{"formula": "Ag2Zn2TeO6", "sg": "#12", "xc": "ML-r²SCAN", "vibrational free energy (298 K) [meV/atom]": 21}
{"formula": "Dion–Jacobson RbLaTa2O7", "xc": "ML-r²SCAN", "hole density of states mass [m_e]": 7}
{"formula": "Ba6InGe2", "sg": "#71", "xc": "ML-r²SCAN", "reflectance (450 nm) [%]": 42}
{"formula": "Pt2TeSe4", "sg": "#157", "xc": "ML-r²SCAN+rVV10", "cohesive energy [eV/atom]": 4.1}